tetragonal XeIF<sub>7</sub>(001) on a triclinic Te<sub>3</sub>SeO<sub>8</sub>(001) substrate was studied in ML-r²SCAN+rVV10 with HSE06 band edges, where its valence offset (film less substrate) equals -2.92 eV.